Estimates, from a fitted model

# ML-estimated elastic constant C11 [gigapascals]; ML-estimated enthalpy of formation [eV/atom]; ML-estimated average atomic volume [Å³]; ML-estimated melting temperature [kelvins]
Al$_{2}$SmBr$_{9}$, 19 -1.65 34.3 545
CrCuNi, 230 0.03 11.85 1365
Ru$_{0.3}$Te$_{0.7}$, 210 -0.41 22.7 1544
Re$_{0.1}$Pt$_{0.9}$, 370 -0.01 14.95 1844
Mn$_{2}$NaF$_{5}$, 110 -2.96 13.11 1196
RbCl$_{0.8}$Br$_{0.2}$, 36 -2.20 36.9 958
Se$_{0.9}$In$_{0.1}$, 31 -0.12 27.2 605
Ni3O, 260 -0.45 10.09 1396